According to ML-DFT-r2SCAN, YPt3 on BP(001) has an interface energy of 0.73 J/m².

According to ML-r2SCAN with HSE06's shift, glassy Al33.3B15O10.3N41.4 (remark: a learned potential made the glass; this method failed a lab check) has an estimated Tauc gap of 4.29 eV.

According to ML-DFT-r2SCAN, Sr3Ca2Mg4Ga6N12 (P-1) has a static permittivity of 17.2.

At the ML-DFT-r2SCAN level, Ag2Ba3HgO24Sr4V6 (C2/c, No. 15) (temperature: 300) shows a mean lattice thermal conductivity with one isotope of each element at 300 K by the Boltzmann equation in r2SCAN of 0.80 W/(m K).

At the ML-DFT-PBEsol level, Eu3Sb2Ir2Pd5Pt3 (I-43m) shows a phonon-limited resistivity at 300 K of 77 μΩ cm.

At the ML-DFT-HSE06 level, Cu2KNa3P2 (Pm, No. 6) shows an estimated band gap of 1.31 eV.

At the ML-DFT-r2SCAN level, Au4CePt7 (P-1, No. 2) shows an estimated band gap of 0.00 eV.

According to ML-DFT-r2SCAN, P3Pa2Rb (P-3m1, No. 164) has an energy of formation of -1.14 eV/atom.

At the ML-r2SCAN+rVV10 with HSE06 band edges level, TiSi2(021) (Cmcm) deposited on rhombohedral B(01-12) (remark: this method failed a lab check) shows an electron barrier of 1.21 eV.

At the ML-r2SCAN+rVV10 level, WS2 monolayer/NiAl(110) shows a unrelaxed work of separation of 0.58 J/m².

At the ML-r2SCAN+rVV10 with HSE06 band edges level, C2/m TaAs2(100) on P-4m2 InGaP2(112) [zincblende (110)] (remark: this method failed a lab check) shows an electron barrier of 0.85 eV.

According to ML-r2SCAN+rVV10 with HSE06 band edges, GaTe monolayer/Ir(110) (remark: this method failed a lab check) has an electron barrier of 0.85 eV.

At the ML-DFT-r2SCAN level, Ba5Ca10Mg4Sr5 (C2/m, No. 12) shows a bulk modulus of 14.2 GPa.

According to ML-r2SCAN+rVV10, SnO monolayer/Nb(110) has a unrelaxed work of separation of 1.57 J/m².

According to ML-r2SCAN+rVV10, glassy tungsten-germanium-sulfur (38 at.% W, 28 at.% Ge and 34 at.% S) (remark: a learned potential made the glass) has a Young's modulus of 89 GPa.

At the ML-r2SCAN+rVV10 level, BrCl5F3Np (I41/a, No. 88) shows a shear modulus of 7.2 GPa.